| Compound | Space group | System | Theory | Remark | Result |
|---|---|---|---|---|---|
| SiS₂(010)/Si(110) heterojunction, fit 2 | - | - | ML-r2SCAN+rVV10 with HSE06 band edges | - | band offset VBM(SiS₂) − VBM(Si) -1.76 eV |
| O₄Rb₃Sb | Pnma | - | ML-HSE | - | ion-clamped dielectric constant 2.57 |
| K4PtHf4O12 | P-3m1 | Pt vacancy | ML-HSE | further charges may be stable | (+1/0) donor level above the valence band 0.74 eV |
| FeGa₄O₈Sr | Cm | - | ML-HSE | - | predicted electronic band gap 1.72 eV |
| Hf₂MnO₆Zn | R3 | - | ML-r2SCAN+U | - | predicted electronic band gap 3.40 eV |
| S₂Y(0 0 1) | C2/m | - | ML-r2SCAN+rVV10 | - | ionization potential 6.23 eV |
| Br₃ClF₉H₃O₄ | C2/c | - | ML-r2SCAN+rVV10 | - | rigidity modulus 7.5 GPa |
| SrCrN2 | I-42d | (101) surface | an ML model of the study of adsorption in HSE06+D4 (starting from r2SCAN's structures) | - | HSE06+D4 adsorption energy of nitrogen -0.13 eV |
| Pr₅Si₃ | I4/mcm | neutral Si vacancy defect (VSi), Si-rich limit | ML-r²SCAN | - | ΔE_f 2.49 eV |
| TaPt2 | Immm | (013) surface | ML-RPBE | - | E_surf 2.04 J/m2 |
| BrOSb | Pnma | - | ML-HSE | - | predicted electronic band gap 3.22 eV |
| junction between CdₓMg₁₋ₓTe (x = 0.75) and HgSe₁₋ₓTeₓ (x = 0.75), (001) orientation, at the in-plane lattice constant of Cd₀.₈₁₂₅Mg₀.₁₈₇₅Te | - | - | ML-HSE06 + spin-orbit coupling | this method failed a lab check | band offset CBM(HgSe₀.₂₅Te₀.₇₅) − CBM(Cd₀.₇₅Mg₀.₂₅Te) -1.38 eV |